Surrogate-model predictions

compound  method  remark  W_sep [J/m2]
Nb₃Se₄ (112̄0) on top of Pb (100)  ML-estimated r²SCAN+rVV10  -  0.72
hexagonal La (0001) on top of Ni₃Sn₄ (001)  ML-estimated r²SCAN+rVV10  -  2.46
CuZn (110) in contact with KMgF₃ (110)  ML-estimated r²SCAN+rVV10  this method failed a lab check: a work of adhesion's change between two substrates  0.43
TbAs (100) on top of ZrSi₂ (001)  ML-estimated r²SCAN+rVV10  -  1.38
P63/mmc Hf(0001) on Fddd TiGe2(111)  ML-estimated r²SCAN+rVV10  -  3.45
P63/mmc Hf(0001) on Fm-3m PtIn2(110)  ML-estimated r²SCAN+rVV10  -  3.21
AgLaOS (001) on top of BaCu₂S₂ (100)  ML-estimated r²SCAN+rVV10  -  1.63
F-43m CuCl(110) on Pa-3 MgSe2(110)  ML-estimated r²SCAN+rVV10  -  0.81
YGe (001) on top of Ta₃AlC₂ (0001)  ML-estimated r²SCAN+rVV10  -  3.08
δ-NbN (100) on top of BP (110)  ML-estimated r²SCAN+rVV10  this method failed a lab check: work of separation  1.96
LaSn₃ (111) on top of Pt₃Te₄ (0001)  ML-estimated r²SCAN+rVV10  -  0.98
Fm-3m Co2MnGe(100) on I-4 Ni3P(100)  ML-estimated r²SCAN+rVV10  -  4.15